Y₄Fe₇BiO₂₀ [P31m] was studied in ML-r2SCAN+U, with HSE06's ε∞, where its static relative permittivity equals 24.2.

Mg₂MnTe₃ [Cc] was studied in ML-r²SCAN, where its static relative permittivity equals 7.7.

CaNbO₃ [R3̄] was studied in ML-r2SCANh, where its static relative permittivity equals 15.8.

SrLu₂O₄ [Cmcm] was studied in ML-r²SCAN, where its static relative permittivity equals 17.5.

SrSi₂S₅ [I4̄2d] was studied in ML-r2SCAN and r2SCAN+rVV10, where its static relative permittivity equals 9.6.

Rb₂MnTiS₄ [P3m1] was studied in ML-r2SCAN and r2SCAN+rVV10, where its static relative permittivity equals 13.0.

Within ML-r2SCAN and HSE06, Sr₃Ca₃Cu₂Pt₂O₁₂ [P1̄] is found to have a static relative permittivity of 13.5.

Within ML-r2SCAN, with HSE06's ε∞, BaCa₃Mn₄O₁₂ [R3̄m] is found to have a static relative permittivity of 62.8.

YCrO₃ [Pnma] was studied in ML-r2SCAN+U, with HSE06's ε∞, where its static relative permittivity equals 15.8.

Within ML-r²SCAN, Ag₂Sb₂H₁₂SeSO₄ [P2₁/c] is found to have a static relative permittivity of 8.9.

Cs₂PdBr₄ [P4/mmm] was studied in ML-r2SCAN and r2SCAN+rVV10, where its static relative permittivity equals 4.65.

Within ML-r²SCAN, α-CoSO₄ is found to have a static relative permittivity of 7.4.

MnHfBr₆ [P3̄1c] was studied in ML-r2SCAN+U and HSE06, where its static relative permittivity equals 7.1.

Within ML-r2SCAN+U, with PBEsol+U's ε∞, MnV₂SiOsO₁₀ [P1̄] is found to have a static relative permittivity of 16.3.

Within ML-r2SCAN and HSE06, CsSc₃O₅ [R32] is found to have a static relative permittivity of 15.8.

Within ML-r²SCAN, Ba23HgMo8O48 [P-4m2] is found to have a static relative permittivity of 26.8.

Within ML-r2SCAN and r2SCAN+rVV10, AgCu₂TaSe₄ [Pma2] is found to have a static relative permittivity of 7.0.

NaLa₂RuO₆ [P2₁/c] was studied in ML-r2SCAN and HSE06, where its static relative permittivity equals 20.9.

Within ML-r2SCAN and HSE06, monoclinic ErO(OH) is found to have a static relative permittivity of 13.9.

Within ML-r2SCAN+U and HSE06, Lu₂Mo₄O₁₅ [P2₁/c] is found to have a static relative permittivity of 8.5.

Within ML-r2SCANh, LiBiHfS₄ [Imma] is found to have a static relative permittivity of 32.2.

Sr₃P₃N₇ [P2/c] was studied in ML-r²SCAN, where its static relative permittivity equals 12.5.

Li3Al3Cu2IrO11 [P-1] was studied in ML-r2SCAN and HSE06, where its static relative permittivity equals 13.9.

Within ML-r2SCAN+U and HSE06, Cu3WO5 [C2/c] is found to have a static relative permittivity of 14.3.